1. a-Si₀.₁₃As₀.₄₄Te₀.₀₈S₀.₃₅: an ML model of a learned potential density ρ 3.27 g cm⁻³
2. a-Ge₀.₃Si₀.₁₆Sb₀.₁₁S₀.₄₃: an ML model of a learned potential density ρ 3.16 g cm⁻³
3. a-Sb₀.₃₅Te₀.₆₅: an ML model of a learned potential density ρ 6.08 g cm⁻³
4. a-SiScMgOxNy (Si:Sc:Mg = 90:5:5, O:N = 77:23): an ML model of a learned potential density ρ 2.53 g cm⁻³
5. a-Ge₀.₁₄Sb₀.₁₆Se₀.₄₆S₀.₂₄: an ML model of a learned potential density ρ 4.07 g cm⁻³
6. amorphous As57Sr43 oxide: an ML model of a learned potential density ρ 4.12 g cm⁻³
7. a-Ga₀.₄₁Ge₀.₁₁S₀.₄₈: an ML model of a learned potential density ρ 3.64 g cm⁻³
8. a-Ge₀.₃₁Si₀.₁Te₀.₂₅Se₀.₃₄: an ML model of a learned potential density ρ 4.48 g cm⁻³
9. a-Ge₀.₃As₀.₀₉S₀.₆₁: an ML model of a learned potential density ρ 2.83 g cm⁻³
10. a-SiAlOxNy (Si:Al = 98:2, O:N = 82:18): an ML model of a learned potential density ρ 2.40 g cm⁻³
11. amorphous Si67Al30Sr3 oxide: an ML model of a learned potential density ρ 2.39 g cm⁻³
12. a-Ga₀.₁₁Ge₀.₂₁As₀.₂Te₀.₃₉Se₀.₀₉: an ML model of a learned potential density ρ 5.08 g cm⁻³
13. a-Ga₀.₁Ge₀.₁₆Sb₀.₁₁Te₀.₆₃: an ML model of a learned potential density ρ 5.51 g cm⁻³
14. amorphous Si35Ge4Te61: an ML model of a learned potential density ρ 4.21 g cm⁻³
15. a-Ga₀.₈La₀.₁₃Ti₀.₀₇O₁.₅₃₅: an ML model of a learned potential density ρ 4.63 g cm⁻³
16. amorphous Sb21Ge21Si12Se46: an ML model of a learned potential density ρ 4.47 g cm⁻³
17. amorphous Si71Sc29 oxynitride with 9% N: an ML model of a learned potential density ρ 2.66 g cm⁻³
18. a-Si₀.₅₁Mg₀.₄₉O₁.₅₁: an ML model of a learned potential density ρ 2.60 g cm⁻³
19. a-SiYTaOxNy (Si:Y:Ta = 51:28:21, O:N = 75:25): an ML model of a learned potential density ρ 4.68 g cm⁻³
20. a-Ta₀.₉Mg₀.₁O₂.₃₅: an ML model of a learned potential density ρ 6.09 g cm⁻³
21. a-Al₀.₅₄La₀.₂₇Ta₀.₁Si₀.₀₉O₁.₆₄₅: an ML model of a learned potential density ρ 4.61 g cm⁻³
22. a-SiYOxNy (Si:Y = 79:21, O:N = 72:28): an ML model of a learned potential density ρ 3.14 g cm⁻³
23. a-Ga₀.₀₆Te₀.₇₈S₀.₁₆: an ML model of a learned potential density ρ 5.38 g cm⁻³
24. a-SiLaOxNy (Si:La = 61:39, O:N = 77:23): an ML model of a learned potential density ρ 4.32 g cm⁻³
25. a-Sr₀.₄₇Y₀.₃₂Si₀.₂₁O₁.₃₇: an ML model of a learned potential density ρ 4.30 g cm⁻³
26. amorphous Si60Al34Y6 oxynitride with 22% N: an ML model of a learned potential density ρ 2.81 g cm⁻³
27. a-SiAlScOxNy (Si:Al:Sc = 81:13:6, O:N = 91:9): an ML model of a learned potential density ρ 2.41 g cm⁻³
28. a-As₀.₁₂Sb₀.₂₃Te₀.₆Se₀.₀₅: an ML model of a learned potential density ρ 5.84 g cm⁻³
29. a-Al₀.₂₃As₀.₁₉Te₀.₃₂Se₀.₂₆: an ML model of a learned potential density ρ 4.54 g cm⁻³
30. amorphous Al39Ta38As23 oxide: an ML model of a learned potential density ρ 4.85 g cm⁻³
31. amorphous Si86Y14 oxide: an ML model of a learned potential density ρ 2.55 g cm⁻³
32. a-LaSiTaOxNy (La:Si:Ta = 58:35:7, O:N = 86:14): an ML model of a learned potential density ρ 5.42 g cm⁻³